Output of a DFT surrogate for real and hypothetical materials (not first-principles results)

Compound & Space group & Functional & Bare plasma frequency ω$_{pl}$ [eV] \\
\hline
NbAl$_{12}$Cu$_{45}$Sn$_{3}$Au$_{2}$ & P$\bar{4}$m2 & ML-r2SCAN & 4.28 \\
BaScAl12 & Fm-3m & ML-r2SCAN & 4.33 \\
ScMgAl$_{2}$ & P4/mmm & ML-r2SCAN & 5.09 \\
TiRh5 & P6322 & ML-r2SCAN & 4.67 \\
Y$_{4}$Pt$_{3}$Zn & Pmm2 & ML-r2SCAN & 3.73 \\
LuGa$_{4}$ & I4/mmm & ML-r2SCAN & 5.34 \\
MgHfIr$_{2}$ & P4mm & ML-r2SCAN & 2.44 \\
Sr$_{2}$Mg$_{3}$Al$_{5}$ & Ibam & ML-r2SCAN & 3.80 \\